Estimated by a model fitted to DFT

CuZn(110) on TiC(110) (rock salt structure)
functional: estimated r2SCAN+rVV10
remark: this method has passed no lab check, and failed one on pairs that react
interfacial cleavage energy: 3.31 J m-2

R-3m RbLaO2(10-14) on Pnma Ba3GeO(010)
functional: estimated r2SCAN+rVV10
work of separation (WoS): 0.66 J m-2

MgF2(101) (rutile structure) covered by La(001)
functional: estimated r2SCAN+rVV10
remark: this method failed a lab check: a work of adhesion's change between two substrates
interfacial cleavage energy: 0.71 J m-2

film of RuO2(101) [P42/mnm] on SrSe(100) [Fm-3m]
functional: estimated r2SCAN+rVV10
remark: this method failed a lab check: work of separation
work of separation (WoS): 1.06 J m-2

film of Nb3Te4(10-10) [P63/m] on LuRh2(100) [Fd-3m]
functional: estimated r2SCAN+rVV10
work of separation (WoS): 2.35 J m-2

Zn(0001) on Li2CO3(001) (zabuyelite structure)
functional: estimated r2SCAN+rVV10
remark: this method failed a lab check: a work of adhesion's change between two substrates
interfacial cleavage energy: 0.28 J m-2

film of Nb3Sn(110) [Pm-3n] on ScNbO4(110) [P2/c]
functional: estimated r2SCAN+rVV10
remark: this method failed a lab check: work of separation
work of separation (WoS): 2.12 J m-2

Pm-3m NiAl(110) on Fm-3m NbN(100)
functional: estimated r2SCAN+rVV10
work of separation (WoS): 2.02 J m-2

film of YGa2(10-11) [P6/mmm] on Cr5B3(001) [I4/mcm]
functional: estimated r2SCAN+rVV10
work of separation (WoS): 3.58 J m-2

Cmcm TiSi2(010) on P212121 ZnO2H2(001)
functional: estimated r2SCAN+rVV10
remark: this method failed a lab check: work of separation
work of separation (WoS): 1.91 J m-2

Pm-3m PdCu3(100) on P63/mmc Nb2GaC(0001)
functional: estimated r2SCAN+rVV10
work of separation (WoS): 4.62 J m-2

Fd-3m LuRh2(110) on R-3m B13C2(01-12)
functional: estimated r2SCAN+rVV10
work of separation (WoS): 4.28 J m-2